Approximate values: calculated results with some random noise added.

For a substitutional W impurity at the Hf site in HfZrO$_{4}$ (Pc, monoclinic, ordered alloy structure) (remark: some electrons of W_Hf(-3) may be the host's own; some electrons of W_Hf(-4) may be the host's own), the transition level (-3/-4) above E$_{v}$ expected from approximate r2SCAN meta-GGA is about 4.72 eV.
In this work, the migration barrier for 3D diffusion for vacancy-assisted diffusion of substitutional In on Zn sites in ZnS (F$\bar{4}$3m, cubic, zinc-blende, q=-1) at the approximate r2SCAN meta-GGA level is about 1.53 eV.
As for a substitutional C impurity at the O site neighboring a substitutional Ca impurity at the Al site in α-Al$_{2}$O$_{3}$ (remark: the host may rearrange around C_O–Ca_Al(+2)), the double donor level (+2/+1) above E$_{v}$ with approximate PBE0 comes out at 3.1 eV.
Density functional theory with approximate r2SCAN meta-GGA puts the lowest energy found relative to the nearest-neighbour configuration for defects 4.6 Å apart in charge state 0 for a substitutional N impurity at the O site neighboring a substitutional Ta impurity at the Hf site in m-HfO$_{2}$ at 0.61 eV.
As for P in place of As at the interface of AlAs on GaAs(001) (0.78×10¹⁴ per cm²), the shift in band alignment of AlAs with respect to GaAs with approximate r2SCAN meta-GGA comes out at about 0.0 eV.
For the heterojunction formed by Si$_{0.5}$Ge$_{0.5}$ on (001)-oriented Si (remark: the alloy is an ordered stand-in), the valence band offset E$_{v}$(Si$_{0.5}$Ge$_{0.5}$) − E$_{v}$(Si) at the approximate HSE06 hybrid DFT level of theory is 0.33 eV.
Approximate HSE06 hybrid DFT predicts the E$_{seg}$ (relative to bulk Al$_{0.25}$Ga$_{0.75}$N) for the Al$_{0.25}$Ga$_{0.75}$N/GaN(0001) heterojunction with an interfacial F interstitial (impurity sheet density 2.85×10¹⁴ cm⁻²) to be about -0.1 eV.
Estimated valence band offset E$_{v}$(PtSe$_{2}$) − E$_{v}$(Mo$_{0.75}$W$_{0.25}$Te$_{2}$) for a bilayer with Mo$_{0.75}$W$_{0.25}$Te$_{2}$ on top of PtSe$_{2}$ (remark: this method failed a lab check: barrier for holes) (approximate r2SCAN+rVV10 with HSE06 band edges): -0.54 eV.
We consider a bilayer with MoTe$_{2}$ on top of BiTeI (remark: unreliable, as it has next to no gap; this method failed a lab check: barrier for holes), for which the approximate r2SCAN+rVV10 with HSE06 band edges valence band offset E$_{v}$(BiTeI) − E$_{v}$(MoTe$_{2}$) is -1.0 eV.
Modelling Na on Sr's site next to Na on Sr's site in tetragonal SrTiO3 (I4/mcm) (remark: sensitive to the host's soft mode; the perfect host can distort, which the reference lacks; the host may rearrange around Na_Sr–Na_Sr(0)) with approximate HSE06 hybrid DFT, one finds that the metastable acceptor level (0/-1) below E$_{c}$ is 2.6 eV.
This section concerns interstitial H at the Ge/Si(110) interface (impurity sheet density 1.59×10¹⁴ cm⁻²), whose interface segregation energy E$_{seg}$ with respect to bulk Ge in approximate r2SCAN meta-GGA is 0.0 eV.
